Formula & Symmetry & System & Theory & Remark & Result \\
\hline
LaLuS3 & Pnma & for T = 300 K & ML-r2SCAN+rVV10 & - & isotopically pure lattice thermal conductivity 2.1 W/m-K \\
Pr4AlSi3(011) surface & Amm2 & - & an ML model of the study of adsorption in HSE06 (starting from r2SCAN's structures) & - & HSE06-calculated sulfur adsorption energy ΔE_S -3.0 eV \\
H-terminated diamond(111) contacted by YB12 & - & - & ML-r2SCAN with HSE06 band edges & this method failed a lab check & barrier height Φ_Bn 4.7 eV \\
a-Ge$_{25.3}$Sn$_{4.7}$Zr$_{3.3}$O$_{66.7}$ & - & - & ML-r2SCAN+rVV10 & a learned potential made the glass & formation energy -1.9 eV atom⁻¹ \\
a-ZrO2 with a Mg3Ti overlayer, interfacial oxygen 7 nm⁻² & - & - & ML-r2SCAN meta-GGA & a learned potential made the glass; this method failed a lab check & metal gate effective work function 3.5 eV \\
MnAlGe3(131) surface & Cmcm & - & ML-RPBE & - & hydrogen adsorption energy calculated with the RPBE functional 0.0 eV \\
Pt & Fm-3m & dilute Zn solute & ML-r2SCAN meta-GGA & - & solution enthalpy referenced to the pure solute element -1.6 eV \\
TaMo2Fe3 & Pmma & - & ML-r2SCAN meta-GGA & - & compression modulus 201 GPa \\